Task: estimate the ML-r²SCAN result for crystalline NbYN2/a-ZrO2 (remark: a learned potential made the glass).
Answer: work of separation W_sep without relaxation 2.6 J/m²

Q: What does ML-r²SCAN give for Sr3Co/a-Al2O3, interfacial oxygen 4.5 nm⁻² (remark: a learned potential made the glass)?
A: The work of separation W_sep without relaxation is 2.4 J/m².

Q: What does ML-r²SCAN give for SrMg/a-Al2O3 (remark: a learned potential made the glass)?
A: The work of separation W_sep without relaxation is 2.3 J/m².

Q: What does ML-r²SCAN give for Co3Zr on amorphous HfO2 with 7 O/nm² between them (remark: a learned potential made the glass)?
A: The work of separation W_sep without relaxation is 3.5 J/m².

Q: What does ML-r²SCAN give for CoTc/a-ZrO2 (remark: a learned potential made the glass)?
A: The work of separation W_sep without relaxation is 2.5 J/m².

Q: What does ML-r²SCAN give for Sc3Pt on amorphous ZrO2 with 2 O/nm² between them (remark: a learned potential made the glass)?
A: The work of separation W_sep without relaxation is 4.6 J/m².

Task: estimate the ML-r²SCAN result for InNb on amorphous Al2O3 with 7 O/nm² between them (remark: a learned potential made the glass).
Answer: work of separation W_sep without relaxation 2.1 J/m²

Q: What does ML-r²SCAN give for crystalline Cr3V/a-HfO2 (remark: a learned potential made the glass)?
A: The work of separation W_sep without relaxation is 3.4 J/m².

Task: estimate the ML-r²SCAN result for crystalline Pd3Zr on amorphous Al2O3 with 7 O/nm² between them (remark: a learned potential made the glass).
Answer: work of separation W_sep without relaxation 3.5 J/m²

Task: estimate the ML-r²SCAN result for crystalline Tc3ZrN4 on amorphous ZrO2 (remark: a learned potential made the glass).
Answer: work of separation W_sep without relaxation 2.5 J/m²

Q: What does ML-r²SCAN give for MnMo/a-Al2O3 (remark: a learned potential made the glass)?
A: The work of separation W_sep without relaxation is 2.4 J/m².

Task: estimate the ML-r²SCAN result for BaW/a-HfO2 (remark: a learned potential made the glass).
Answer: work of separation W_sep without relaxation 2.3 J/m²